Machine-learning estimates, not calculations

HfZrO4 (space group #7), strontium–oxygen defect pair (Sr_Hf–O_i), an ordered alloy | estimated HSE06 (remark: shallow levels aren't counted) | transition level ε(0/2-) measured from the VBM 1.61 eV
zinc-blende BAs, Si_i diffusion, q = 0 | surrogate HSE06 | migration barrier 1.24 eV
sapphire (Al2O3), calcium–tungsten defect pair (Ca_Al–W_Al) | ML-predicted HSE06 | binding energy (isolated defects minus complex) for neutral defects 4.81 eV
monoclinic HfO2, fluorine–sodium defect pair (F_O–Na_Hf) | ML-estimated HSE06 | binding energy (isolated defects minus complex) for F_O^1+ + Na_Hf^0 -> (F_O–Na_Hf)^1+ 0.71 eV
CaF2 (space group #225), chlorine–zinc defect pair (Cl_F–Zn_Ca) | ML-estimated HSE06 | binding energy (isolated defects minus complex) for Cl_F^1+ + Zn_Ca^0 -> (Cl_F–Zn_Ca)^1+ 1.18 eV
wurtzite BeO, Ga_i diffusion, q = 0 | ML-HSE06 | migration barrier 1.06 eV
zinc-blende GaAs (space group #216), carbon–cobalt defect pair (C_As–Co_i) | estimated HSE06 | binding energy (isolated defects minus complex) for Fermi energy at the valence band edge 0.47 eV
4H-SiC, tin–manganese defect pair (Sn_C–Mn_i) | ML-HSE06 (remark: shallow levels aren't counted) | transition level ε(0/1-) measured from the VBM 3.13 eV